Surrogate-model predictions

With ML-estimated r2SCAN+rVV10, we obtain for a film of InGaO3(10-10) on YVO4(110) an interfacial work of separation of 1.02 J/m2. Calculations on P42/mnm V8N(100) on Fm-3m BaF2(110) with ML-estimated r2SCAN+rVV10 (remark: this method failed a lab check: work of separation) yield an interfacial work of separation of 1.15 J/m2. With ML-estimated r2SCAN+rVV10, we obtain for a film of LiPd(10-11) on Fe4N(111) an interfacial work of separation of 3.13 J/m2. Calculations on a film of Nb(100) on Mo(110) with ML-estimated r2SCAN+rVV10 yield an interfacial work of separation of 4.76 J/m2. With ML-estimated r2SCAN+rVV10, we obtain for Immm Li2PdO2(001) on F-43m ZnTe(110) an interfacial work of separation of 0.28 J/m2. With ML-estimated r2SCAN+rVV10, we obtain for a film of AuZn(100) on BaTe3(001) (remark: this method failed a lab check: work of separation) an interfacial work of separation of 1 J/m2. With ML-estimated r2SCAN+rVV10, we obtain for C2/m Ta2Te3(20-1) on Cmcm Pd3Te2(110) an interfacial work of separation of 0.56 J/m2. With ML-estimated r2SCAN+rVV10, we obtain for P63/mmc NbSe2(0001) on Fd-3m LaRh2(111) an interfacial work of separation of 2.02 J/m2. With ML-estimated r2SCAN+rVV10, we obtain for a film of B6P(01-12) on ZnFe2O4(111) an interfacial work of separation of 1.92 J/m2. With ML-estimated r2SCAN+rVV10, we obtain for a film of Al(100) on BaZnOS(010) (remark: this method failed a lab check: work of separation) an interfacial work of separation of 0.51 J/m2. Calculations on a film of ScAl3(100) on GaO2H(100) with ML-estimated r2SCAN+rVV10 (remark: this method failed a lab check: work of separation) yield an interfacial work of separation of 1.59 J/m2. With ML-estimated r2SCAN+rVV10, we obtain for a film of LaPd3(100) on YPt3(100) an interfacial work of separation of 4.26 J/m2. With ML-estimated r2SCAN+rVV10, we obtain for a film of Ag(111) on TiIr3(110) an interfacial work of separation of 2.9 J/m2. With ML-estimated r2SCAN+rVV10, we obtain for a film of TaB2(0001) on Ac(111) an interfacial work of separation of 3.31 J/m2. With ML-estimated r2SCAN+rVV10, we obtain for a film of FePd(001) on Ir4Si5(001) an interfacial work of separation of 3.98 J/m2. With ML-estimated r2SCAN+rVV10, we obtain for a film of InGaN2(010) [wurtzite (10-10)] on Sr2Sn(100) an interfacial work of separation of 1.84 J/m2.